Ba6TeS5 [C2/m]
functional: ML-r2SCAN+rVV10
second-order elastic constant C13: 32 GPa

orthorhombic K2BrClF8 [Immm]
functional: ML-r²SCAN
density of states effective mass for electrons: 7.0 m_0

Ag2HgZrSe3S [Cm]
functional: ML-r2SCAN+rVV10 and r2SCAN
largest squared thickness coupling factor: 2.29 %

orthorhombic In3Zn2Y3 [Cmcm]
functional: ML-r²SCAN
remark: probably metallic, and in good metals electrons carry most of the heat
minimum lattice thermal conductivity: 0.645 W m-1 K-1

CuMgPdSnTe3S [Cm]
functional: ML-r2SCAN+rVV10
net magnetization: 0.000 Bohr magnetons per atom

rhombohedral Ga2Mn3Ti3Ba4O18 [R3]
functional: ML-r2SCAN+U
energy separation to the next valence band of the same spin: 0.240 eV

orthorhombic AlScSr2O5 [Ima2]
functional: ML-r²SCAN
maximum clamped-film piezoelectric constant e31,f: 0.79 C/m²

orthorhombic Zn6CuHf2 [Pbcn]
functional: ML-r²SCAN
ħω_p (intraband, unscreened): 3.55 eV